Rough figures, taken from calculations and perturbed at random.

The approximate hybrid DFT (HSE06) data give the metastable transition level below conduction band (0/-1) for substitutional fluorine on the oxygen site in tetragonal ZrSiO$_4$ (I4$_1$/amd) (remark: the host may rearrange around F_O(-1)) as 1.2 eV.
Next is Al on Si's site next to Si on N's site in β-Si3N4 (P63/m), where approximate hybrid DFT (HSE06) puts the metastable transition level below conduction band (+1/0) at 3.9 eV.
The approximate hybrid DFT (HSE06) value of the metastable transition level below conduction band (-1/-2) for substitutional carbon on the oxygen site next to substitutional silicon on the aluminum site in sapphire (Al$_2$O$_3$) is -0.07 eV.
The value we adopt for the approximate hybrid DFT (HSE06) metastable transition level below conduction band (0/-1) of interstitial Na in alpha-quartz SiO2 (P3221) (remark: the host may rearrange around Na_i(-1)) is 1.1 eV.
Estimated metastable transition level below conduction band (+6/+5) for C on O's site next to a vacancy of O in bixbyite In2O3 (Ia-3) (remark: C_O–v_O(+6) may not be converged) (approximate hybrid DFT (HSE06)): about 1.14 eV.
Here the metastable transition level below conduction band (-6/-7) for substitutional tungsten on the hafnium site next to a hafnium vacancy in monoclinic ordered Hf$_{0.5}$Zr$_{0.5}$O$_2$ (Pc, ordered alloy) (remark: some electrons of W_Hf–v_Hf(-7) may be the host's own; W_Hf–v_Hf(-7) may not be converged; W_Hf–v_Hf can rearrange into a lower defect; a level of W_Hf–v_Hf may be missing) is given by approximate hybrid DFT (HSE06) as about 0.1 eV.
As for substitutional nitrogen on the oxygen site next to substitutional tantalum on the tin site in tetragonal rutile SnO$_2$, the metastable transition level below conduction band (+2/+1) with approximate hybrid DFT (HSE06) comes out at 2.36 eV.
For reference, the approximate hybrid DFT (HSE06) metastable transition level below conduction band (-1/-2) for substitutional lanthanum on the hafnium site next to hydrogen at an interstitial site in tetragonal HfSiO$_4$ (I4$_1$/amd) is 3.52 eV.
Approximate hybrid DFT (HSE06) | substitutional zirconium on the scandium site next to a scandium vacancy in cubic Sc$_2$O$_3$ (Ia$\bar{3}$) | metastable transition level below conduction band (0/-1) | about 4.12 eV
For substitutional germanium on the silicon site next to substitutional germanium on the silicon site in α-quartz SiO$_2$, we find the approximate hybrid DFT (HSE06) metastable transition level below conduction band (0/-1) to be 0.64 eV.
For substitutional sulfur on the oxygen site next to nitrogen at an interstitial site in m-HfO$_2$ (remark: S_O–N_i(+5) can rearrange into a lower defect; S_O–N_i(+5) may not be converged; S_O–N_i can rearrange into a lower defect; a level of S_O–N_i may be missing), the approximate hybrid DFT (HSE06) metastable transition level below conduction band (+5/+4) is 4.66 eV.
Q: What is the approximate hybrid DFT (HSE06) metastable transition level below conduction band (0/-1) for substitutional oxygen on the fluorine site next to hydrogen at an interstitial site in cubic CaF$_2$? A: about 0.32 eV.
The approximate hybrid DFT (HSE06) data give the metastable transition level below conduction band (-3/-4) for substitutional carbon on the silicon site in β-Si$_3$N$_4$ (remark: C_Si(-4) can rearrange into a lower defect; some electrons of C_Si(-4) may be the host's own; C_Si(-4) may not be converged) as about 0.8 eV.
